Surrogate-model predictions

Calculations on Ni$_2$Si(001) (Pnma) on SiO$_2$(001) (P4$_1$2$_1$2) with ML-r²SCAN+rVV10 (remark: this method failed a lab check: work of separation) yield an interfacial work of separation of 1.96 J/m^2.